# Predictions of a model fitted to DFT for known or invented materials (not simulated directly)

Formula & Theory & Remark & Contact angle [deg] \\
\hline
K(110) coating on CaO(001) & ML-r2SCAN+rVV10 & this method failed a lab check & 59 \\